Estimated by a model fitted to DFT

| Crystal | Symmetry | Case | Functional | Remark | Result |
|---|---|---|---|---|---|
| ferroelectric orthorhombic HfO2 | - | nearest-neighbor Ni_i–Te_O pair | ML-HSE06 | shallow levels aren't counted | (+1/0) defect level above the top of the valence band 3.2 eV |
| diamond cubic Si | Fd-3m, cubic | nearest-neighbor Ni_i–Ag_Si pair | ML-estimated HSE06 | shallow levels aren't counted | (0/−1) defect level above the top of the valence band 0.69 eV |